All results below come from a machine-learned surrogate that estimates what the named method would give; none is a calculation or measurement. Some random noise has been added.

The ML-estimated HSE06 prediction for the neutral-state binding energy of the first-neighbour pair formed by the Zr-on-Ge substitution and a single Y atom replacing Ge in SiGe is about 0.9 eV.
For the pair binding strength (energy by which the neutral pair lies below its separate neutral constituents) of the Mn_i defect with substitutional Ti on the Si site as its nearest neighbour in Si, ML-estimated HSE06 yields 1.8 eV.
Property: binding energy (separated minus paired, all defects neutral); system: the first-neighbour pair formed by Sr substituting for Si and a substitutional Au atom in Si; ML-estimated HSE06 value: about 1.53 eV.
Method: ML-estimated HSE06; property: defect-defect binding energy; structure: the Nb_Si substitutional defect and one P atom in place of a host Ge atom side by side in SiGe, ordered as zinc blende (the real alloy is random) (remark: all defects neutral); value: about 1.3 eV.
Turning to a vacancy on the Ge sublattice directly beside the S_Si substitutional defect in SiGe, ordered as zinc blende (the real alloy is random), the ML-estimated HSE06 binding energy (cost of moving the two defects far apart, all species neutral) amounts to about 2.6 eV.
Our ML-estimated HSE06 estimate of the interstitial trapping energy for an interstitial Zn atom trapped by a single P2V defect in Si (Fd-3m) (remark: all defects neutral) is about 4.97 eV.
For reference, the ML-estimated HSE06 binding energy (energy released when two neutral defects form a neutral pair) for B on the Ge sublattice as a nearest neighbour of the Ta_i defect in SiGe (F-43m) is 1.4 eV.
Using ML-estimated HSE06, we find that the capture energy (drop in energy on adding one neutral interstitial to the neutral cluster) for Mo at an interstitial site bound to the vacancy-centred CV cluster in silicon is 3.88 eV.
Question: For a single Ag interstitial and N at an interstitial site side by side in Ge, what is the defect binding energy (pair and separate parts all uncharged, positive means bound) in ML-estimated HSE06? Answer: about 1.2 eV.
The value we adopt for the ML-estimated HSE06 defect binding energy (pair and separate parts all uncharged, positive means bound) of one F atom in an interstitial position and Cu at an interstitial site side by side in SiGe, ordered as zinc blende (the real alloy is random) is 0.7 eV.
For the nearest-neighbour pair of the S-on-Ge substitution and a single Au interstitial in Ge, the defect-pair binding energy (all species neutral, positive for attraction) expected from ML-estimated HSE06 is 2.0 eV.
For a defect pair in silicon with interstitial Na next to a single Ru atom replacing Si, ML-estimated HSE06 gives the binding energy (energy released when two neutral defects form a neutral pair) as 1.4 eV.
Density functional theory with ML-estimated HSE06 puts the neutral binding energy (referenced to the two isolated neutral defects, positive if pairing is favoured) for an interstitial N atom and the Ag_Ge substitutional defect side by side in germanium at 1.1 eV.
In ML-estimated HSE06, the interstitial binding energy (relative to the existing neutral cluster and a distant neutral interstitial, positive if bound) associated with the defect in Ge (Fd-3m) made by adding a single Pd interstitial to a dopant-vacancy complex of composition SV is about 3.1 eV.
At the ML-estimated HSE06 level, the attachment energy (one extra neutral interstitial joining a neutral cluster, positive if bound) for the C_i defect held at the SbV complex in germanium is 3.8 eV.
[ML-estimated HSE06] The pair dissociation energy (energy needed to split the neutral pair into isolated neutral defects) for SiGe containing substitutional Sr on the Si site and Y substituting for Ge as nearest neighbours is 2.6 eV.
